Surrogate-model predictions for possibly hypothetical materials (not simulated directly)

* La₇Ti₃SeS (Pc): ML-hybrid DFT (HSE06) estimated band gap 0.00 eV